Estimates for ideal, clean interfaces

When 6H SiC(0001)B/AlN(0001)B [P6_3mc] is calculated with ML-r²SCAN+rVV10, the ideal work of separation (W_sep) is 3.5 J m-2.
We ran ML-r²SCAN+rVV10 on Pd4S(100) [P-42_1c]/CuSe2(010) [Pnnm] and found that its ideal work of separation (W_sep) is 1.94 J m-2.
We ran ML-r²SCAN+rVV10 on FeNi3(110) [Pm-3m]/Rb2PtCl6(110) [Fm-3m] (remark: this method failed a lab check: work of separation) and found that its ideal work of separation (W_sep) is 0.94 J m-2.
We ran ML-r²SCAN+rVV10 on InP(110) [F-43m]/Cu2CdGeTe4(110) [I-42m] and found that its ideal work of separation (W_sep) is 0.83 J m-2.
When ZrTe2(0001) [P-3m1]/HoRh(110) [Pm-3m] is calculated with ML-r²SCAN+rVV10, the ideal work of separation (W_sep) is 1.49 J m-2.
We ran ML-r²SCAN+rVV10 on SrMg(110) [Pm-3m]/Co2MnAl(100) [Fm-3m] and found that its ideal work of separation (W_sep) is 2.44 J m-2.
When CaMgC2O6(10-11) [R-3]/Nb2O5(100) [C2/c] is calculated with ML-r²SCAN+rVV10, the ideal work of separation (W_sep) is 0.77 J m-2.
When SmRh(100) [Pm-3m]/Sr2SnS4(100) [Ama2] is calculated with ML-r²SCAN+rVV10 (remark: this method failed a lab check: work of separation), the ideal work of separation (W_sep) is 1.83 J m-2.
We ran ML-r²SCAN+rVV10 on HfMo2(110) [Fd-3m]/Pd3B(010) [Pnma] and found that its ideal work of separation (W_sep) is 4.21 J m-2.
We ran ML-r²SCAN+rVV10 on MoSi2(001) [I4/mmm]/Nb(111) [Im-3m] and found that its ideal work of separation (W_sep) is 4.54 J m-2.
When Ti3B4(001) [Immm]/Rh(111) [Fm-3m] is calculated with ML-r²SCAN+rVV10, the ideal work of separation (W_sep) is 5 J m-2.
When HfB2(10-11) [P6/mmm]/Pt3Si(10-1) [C2/m] is calculated with ML-r²SCAN+rVV10, the ideal work of separation (W_sep) is 3.73 J m-2.
When P63/mmc Ti(10-10) on I4/mmm Y2BiO2(101) is calculated with ML-r²SCAN+rVV10, the ideal work of separation (W_sep) is 2.69 J m-2.
We ran ML-r²SCAN+rVV10 on TiSe2(0001) [P-3m1]/PbBr2(001) [Pnma] (remark: this method failed a lab check: work of separation) and found that its ideal work of separation (W_sep) is 0.25 J m-2.
We ran ML-r²SCAN+rVV10 on Be(0001) [P6_3/mmc]/NbRuSb(110) [F-43m] (remark: this method failed a lab check: work of separation) and found that its ideal work of separation (W_sep) is 2.87 J m-2.
When the NiAl(110)–MoSi2(101) interface is calculated with ML-r²SCAN+rVV10 (remark: this method has passed no lab check, and failed one on pairs that react), the separation work is 3.56 J m-2.
When P63/mmc Tl(0001) on Fm-3m Co(110) is calculated with ML-r²SCAN+rVV10, the ideal work of separation (W_sep) is 2.1 J m-2.
We ran ML-r²SCAN+rVV10 on Fe4N(100) [Pm-3m]/NiSb(10-10) [P6_3/mmc] and found that its ideal work of separation (W_sep) is 2.84 J m-2.
When Pd3Sn(100) [Pm-3m]/Sr3V2O8(01-12) [R-3m] is calculated with ML-r²SCAN+rVV10 (remark: this method failed a lab check: work of separation), the ideal work of separation (W_sep) is 0.86 J m-2.
When Os(0001) [P6_3/mmc]/Ti2N(210) [P4_2/mnm] is calculated with ML-r²SCAN+rVV10, the ideal work of separation (W_sep) is 4.81 J m-2.
When Au(100) [Fm-3m]/TiB2(0001) [P6/mmm] is calculated with ML-r²SCAN+rVV10, the ideal work of separation (W_sep) is 4.58 J m-2.
When Co2MnSn(110) [Fm-3m]/Ti4O5(101) [I4/m] is calculated with ML-r²SCAN+rVV10, the ideal work of separation (W_sep) is 3.12 J m-2.
When Pm-3m CoAl(100) on Pm-3m YAg(110) is calculated with ML-r²SCAN+rVV10, the ideal work of separation (W_sep) is 3.9 J m-2.
When the CuZn(110)–4H-type SiC(10−10) interface is calculated with ML-r²SCAN+rVV10 (remark: this method failed its lab check), the separation work is 2.6 J m-2.
When RuO2(110) [P4_2/mnm]/TaN(11-20) [P-62m] is calculated with ML-r²SCAN+rVV10, the ideal work of separation (W_sep) is 1.41 J m-2.
When the Pb(111)–Y2SiO5(001) interface is calculated with ML-r²SCAN+rVV10 (remark: this method failed a lab check: a work of adhesion's change between two substrates), the separation work is 0.6 J m-2.
When Mo3Si(100) [Pm-3n]/Pt2Ge3(201) [Pnma] is calculated with ML-r²SCAN+rVV10, the ideal work of separation (W_sep) is 3.54 J m-2.
We ran ML-r²SCAN+rVV10 on LuIr2(111) [Fd-3m]/InF3(0001) [R-3c] (remark: this method failed a lab check: work of separation) and found that its ideal work of separation (W_sep) is 2.64 J m-2.
When P4/mmm CoPt(001) on P6/mmm LaZn5(10-10) is calculated with ML-r²SCAN+rVV10, the ideal work of separation (W_sep) is 3.87 J m-2.
We ran ML-r²SCAN+rVV10 on K3Sb(0001) [P6_3/mmc]/Sc2O2S(0001) [P6_3/mmc] and found that its ideal work of separation (W_sep) is 0.36 J m-2.
We ran ML-r²SCAN+rVV10 on CoB(210) [Pnma]/TiSi2(010) [Cmcm] and found that its ideal work of separation (W_sep) is 3.97 J m-2.
When YZn(110) [Pm-3m]/Sb2Te2Se(0001) [R-3m] is calculated with ML-r²SCAN+rVV10 (remark: this method failed a lab check: work of separation), the ideal work of separation (W_sep) is 1.69 J m-2.